Estimated by a model fitted to DFT

rhombohedral NiBr2 (0001)/orthorhombic FeP2 (010) junction | ML-r²SCAN+rVV10 | work of separation: 0.26 J/m²
Cd (0001) bonded to PtSi (111) | ML-r²SCAN+rVV10 (remark: this method has passed no lab check, and failed one on pairs that react) | work of separation: 1.66 J/m²
tetragonal Cr5B3 (101)/cubic Yb (100) junction | ML-r²SCAN+rVV10 | work of separation: 2.85 J/m²
413 MAX phase AlTi4N3 (0001)/cubic ThN (111) junction | ML-r²SCAN+rVV10 | work of separation: 3.78 J/m²
C2/c SnNb2O6(100) on R-3 MnTiO3(01-12) | ML-r²SCAN+rVV10 | work of separation: 0.7 J/m²
CsCl-type VTc (100)/CsCl-type TbMg (100) junction | ML-r²SCAN+rVV10 | work of separation: 3.48 J/m²
CuZn (110) bonded to Sc-terminated ScB2 (11−21) | ML-r²SCAN+rVV10 (remark: this method has passed no lab check, and failed one on pairs that react) | work of separation: 2.09 J/m²
face-centered cubic Au (111)/tetragonal TiGa3 (101) junction | ML-r²SCAN+rVV10 | work of separation: 2.64 J/m²
P4132 Nb3Al2C(100) on P4/mmm CoPt(001) | ML-r²SCAN+rVV10 | work of separation: 4.37 J/m²
Au (001) bonded to ZnWO4 (010) | ML-r²SCAN+rVV10 (remark: this method failed a lab check: a work of adhesion's change between two substrates) | work of separation: 0.61 J/m²
hexagonal Co (0001)/hexagonal CdS (11-20) junction | ML-r²SCAN+rVV10 (remark: this method failed a lab check: work of separation) | work of separation: 1.57 J/m²
Pnnm PtGe2(110) on R-3m CuInO2(11-20) | ML-r²SCAN+rVV10 (remark: this method failed a lab check: work of separation) | work of separation: 1.28 J/m²
Fm-3m CaF2(110) on R3c BiAlO3(11-20) | ML-r²SCAN+rVV10 | work of separation: 1.18 J/m²
monoclinic In6S7 (101)/antifluorite Na2O (110) junction | ML-r²SCAN+rVV10 | work of separation: 0.73 J/m²
orthorhombic V3B4 (112)/NaCl-type InTe (100) junction | ML-r²SCAN+rVV10 | work of separation: 1.47 J/m²
hexagonal WS2 (0001)/hexagonal SrAgP (0001) junction | ML-r²SCAN+rVV10 | work of separation: 0.8 J/m²
Os (0001) bonded to BaO-terminated BaZrO3 (001) | ML-r²SCAN+rVV10 (remark: this method failed a lab check: a work of adhesion's change between two substrates) | work of separation: 0.73 J/m²
tetragonal Zr3Si (110)/orthorhombic CaTiO3 (010) junction | ML-r²SCAN+rVV10 (remark: this method failed a lab check: work of separation) | work of separation: 3.1 J/m²
tetragonal Hf3Ge2 (111)/4H SiC (10-10) junction | ML-r²SCAN+rVV10 (remark: this method failed a lab check: work of separation) | work of separation: 3.38 J/m²
SiO2 (001) (I-42d)/orthorhombic K2PtS2 (001) junction | ML-r²SCAN+rVV10 | work of separation: 0.78 J/m²
cubic TiN (100)/tetragonal Ta2B (001) junction | ML-r²SCAN+rVV10 | work of separation: 3.64 J/m²
orthorhombic PtGe (001)/hexagonal Li3P (0001) junction | ML-r²SCAN+rVV10 (remark: this method failed a lab check: work of separation) | work of separation: 1.29 J/m²
tetragonal TaAs (001)/kesterite-type Cu2ZnSnS4 (001) junction | ML-r²SCAN+rVV10 (remark: this method failed a lab check: work of separation) | work of separation: 3.25 J/m²
rhombohedral Sb (0001)/tetragonal CoPt (100) junction | ML-r²SCAN+rVV10 | work of separation: 2.22 J/m²